Calculated results with some random noise added

Formula	Case	Functional	Remark	Result
m-HfO2	Si in place of one Hf atom paired with a F interstitial	approximate HSE06	Si_Hf–F_i(+2) can rearrange into a lower defect; the host may rearrange around Si_Hf–F_i(0); Si_Hf–F_i can rearrange into a lower defect; the host may rearrange around Si_Hf–F_i(+2)	transition level above valence band (+2/0) 0.68 eV
monoclinic ZrO2	Ca on Zr's site next to Ca on Zr's site	approximate HSE06	the host may rearrange around Ca_Zr–Ca_Zr(-2)	transition level above valence band (-2/-4) 1.77 eV